Estimated by a model fitted to DFT

We ran ML-HSE06 on the Ca_{B}–B_{N} center in h-BN and found that its binding energy Eb for EF = Ev + Eg/2 (energy cost of separating the pair) is 1.58 eV. We ran surrogate HSE06 on the Re_{Al}–Be_{Al} center in w-AlN and found that its binding energy Eb for neutral pair from neutral constituents (energy cost of separating the pair) is 3.01 eV. When La on Ga's site next to interstitial Cl in beta-Ga2O3 (C2/m) is calculated with estimated HSE06, the binding energy Eb for (La_{Ga}-Cl_{i}) (q = +1) from La_{Ga} (q = 0) + Cl_{i} (q = +1) (energy cost of separating the pair) is 0.38 eV. We ran ML-estimated HSE06 on the V_{O}–Lu_{Zn} center in wurtzite ZnO (P6_3mc) and found that its binding energy Eb for (Lu_{Zn}-V_{O}) (q = +1) from Lu_{Zn} (q = +1) + V_{O} (q = 0) (energy cost of separating the pair) is -0.18 eV. We ran surrogate HSE06 on the Sb_{Ge}–Ru_{Ge} center in diamond-cubic Ge and found that its binding energy Eb for EF = Ev + Eg/2 (energy cost of separating the pair) is 0.11 eV. We ran surrogate HSE06 on the Li_{i}–V_{Zn} center in zinc-blende ZnS and found that its binding energy Eb for neutral pair from neutral constituents (energy cost of separating the pair) is 3.64 eV. When F on O's site next to interstitial Mn in anatase TiO2 (I41/amd) is calculated with estimated HSE06, the binding energy Eb for (F_{O}-Mn_{i}) (q = +7) from F_{O} (q = +1) + Mn_{i} (q = +6) (energy cost of separating the pair) is -0.83 eV. When Cd on Zr's site next to F on O's site in monoclinic ZrO2 (P21/c) is calculated with ML-HSE06, the binding energy Eb for (Cd_{Zr}-F_{O}) (q = -1) from Cd_{Zr} (q = -2) + F_{O} (q = +1) (energy cost of separating the pair) is 0.86 eV. When In on Ge's site next to Ti on Ge's site in alpha-quartz GeO2 (P3121) is calculated with ML-estimated HSE06, the binding energy Eb for (In_{Ge}-Ti_{Ge}) (q = +1) from In_{Ge} (q = +1) + Ti_{Ge} (q = 0) (energy cost of separating the pair) is 0.44 eV. When the O_{S}–In_{Mo} center in molybdenite (MoS2) (P6_3/mmc) is calculated with estimated HSE06, the binding energy Eb for (In_{Mo}-O_{S}) (q = -1) from In_{Mo} (q = -1) + O_{S} (q = 0) (energy cost of separating the pair) is 0.36 eV. We ran surrogate HSE06 on Ag on C's site next to O on C's site in 3C-SiC (F-43m) and found that its binding energy Eb for neutral pair from neutral constituents (energy cost of separating the pair) is 3.68 eV. When the Na_{i}–V_{Si} center in alpha-quartz SiO2 is calculated with ML-predicted HSE06, the binding energy Eb for neutral pair from neutral constituents (energy cost of separating the pair) is 5.52 eV. When the V_{Sn}–Si_{Sn} center in rutile SnO2 is calculated with ML-HSE06, the binding energy Eb for (Si_{Sn}-V_{Sn}) (q = +2) from Si_{Sn} (q = +1) + V_{Sn} (q = 0) + h⁺ (energy cost of separating the pair) is 1.55 eV. We ran ML-estimated HSE06 on the S_{O}–Ca_{Ga} center in Ga1 In1 O4 Zn1 (P2/m) (atomically ordered alloy) and found that its binding energy Eb for (Ca_{Ga}-S_{O}) (q = +1) from Ca_{Ga} (q = -1) + S_{O} (q = +2) (energy cost of separating the pair) is 1.08 eV. We ran estimated HSE06 on the Sr_{In}–Cu_{In} center in cubic InP (F-43m) and found that its binding energy Eb for (Cu_{In}-Sr_{In}) (q = -2) from Cu_{In} (q = -1) + Sr_{In} (q = -1) (energy cost of separating the pair) is 0.03 eV. We ran ML-HSE06 on the Cr_{i}–V_{Si} center in diamond cubic Si and found that its binding energy Eb for (V_{Si}-Cr_{i}) (q = +1) from V_{Si} (q = 0) + Cr_{i} (q = +1) (energy cost of separating the pair) is 2 eV. When the O_{i}–Li_{Hf} center in polar orthorhombic HfO2 (Pca2_1) is calculated with surrogate HSE06, the binding energy Eb for neutral pair from neutral constituents (energy cost of separating the pair) is 1.77 eV. We ran surrogate HSE06 on the Y_{Ga}–F_{N} center in wurtzite GaN (P6_3mc) and found that its binding energy Eb for (F_{N}-Y_{Ga}) (q = +2) from F_{N} (q = +2) + Y_{Ga} (q = 0) (energy cost of separating the pair) is 0.51 eV. When the O_{La}–Cd_{La} center in hexagonal La2O3 is calculated with ML-predicted HSE06, the binding energy Eb for (Cd_{La}-O_{La}) (q = +3) from Cd_{La} (q = 0) + O_{La} (q = +3) (energy cost of separating the pair) is 0.63 eV. When Ga on Si's site next to interstitial K in HfSiO4 (I41/amd) is calculated with ML-HSE06, the binding energy Eb for n-type limit, EF = Ec (energy cost of separating the pair) is 0.22 eV. When Re on Al's site next to interstitial Fe in α-Al2O3 (R-3c) is calculated with estimated HSE06, the binding energy Eb for (Re_{Al}-Fe_{i}) (q = +1) from Re_{Al} (q = 0) + Fe_{i} (q = +1) (energy cost of separating the pair) is 0.95 eV. When Cd on W's site next to Re on W's site in 2H-WS2 (P63/mmc) is calculated with estimated HSE06, the binding energy Eb for (Cd_{W}-Re_{W}) (q = -3) from Cd_{W} (q = -3) + Re_{W} (q = 0) (energy cost of separating the pair) is 0.8 eV. When the C_{i}–Fe_{Hf} center in ordered Hf0.5Zr0.5O2 (Pc) (atomically ordered alloy) is calculated with estimated HSE06, the binding energy Eb for Fermi level at the host's own trapped hole's level (energy cost of separating the pair) is 0.49 eV. When the Cl_{i}–V_{Ga} center in zinc-blende GaAs (F-43m) is calculated with ML-predicted HSE06, the binding energy Eb for EF = Ev + Eg/2 (energy cost of separating the pair) is 2.06 eV.